Estimates, from a fitted model

Columns: ML-estimated coefficient of linear thermal expansion [10⁻⁶/K]; ML-estimated room-temperature thermal conductivity [W/(m K)]; ML-estimated enthalpy of formation [eV/atom]; ML-estimated atomic volume [Å³]; ML-estimated modulus of rigidity [GPa]
Pb0.7Bi0.3 23.4, 9.6, -0.05, 31.1, 10.7
AlCNF3 (P63/mmc) 18.0, 3.67, -2.24, 13.03, 23.6
SrH3C4N4 21.3, 1.74, -0.17, 12.89, 8.8
Na0.27Li0.73Br 46.7, 1.24, -1.84, 22.8, 14.3
CrCl2O8 40.3, 1.82, -0.38, 14.97, 7.9
YSr4GeSbO5 13.9, 1.23, -2.63, 19.60, 40.7
BiSrSiO4F 11.2, 1.54, -2.79, 13.61, 48.6
HgIn2NbBaO7 8.9, 1.46, -2.25, 14.11, 55
Ce0.52La0.48 6.0, 9.7, -0.05, 35.5, 13.9
Zr3SiC2 (P63/mmc) 7.8, 28.0, -1.01, 14.82, 123
Hf3GeC2 7.4, 28.4, -1.00, 14.50, 125
Zr6ZnSi2 9.3, 13.6, -0.64, 19.83, 67
SnAlSm 14.1, 8.0, -0.66, 24.2, 47.3
CrNiAlFe 13.8, 10.5, -0.19, 12.03, 72
FeCO3F 12.6, 5.1, -1.76, 11.34, 38.0
CSeTm2 10.1, 9.1, -1.44, 19.47, 70
Pt2GdRbSe6 17.6, 1.38, -0.91, 26.4, 14.5
Ti4GeN3 9.6, 21.0, -1.56, 11.19, 132
Ir0.51Rh0.49 7.3, 149, -0.02, 13.87, 191
MnTi 12.5, 23.3, -0.27, 14.03, 61
Sm3PO7 9.4, 1.59, -3.59, 13.36, 62
RbHoS2O8 18.3, 1.96, -2.37, 14.21, 23.2
Ni2Ce2SrO7 10.3, 3.27, -2.79, 12.51, 69
Zr6I2N 10.8, 5.9, -0.96, 21.3, 50
Mo2AgLi3O8 17.6, 1.49, -1.97, 12.47, 22.3
NiYB5O10 (P2_1/c, #14) 7.2, 5.9, -2.76, 8.59, 104
V0.5Nb0.5F5 (C2/m, #12) 24.9, 1.21, -2.93, 14.60, 10.7
V0.96Ti0.04Br1.99 22.9, 1.87, -1.23, 25.6, 11.8
Sc4Si3 11.1, 3.55, -0.89, 19.06, 60
La3Ni1.2Zn0.8O6.95 12.0, 2.10, -2.93, 13.49, 56
Ni0.6Cu0.4 14.1, 113, -0.02, 11.22, 68
KAs4S6Br 25.9, 1.06, -0.44, 25.2, 10.7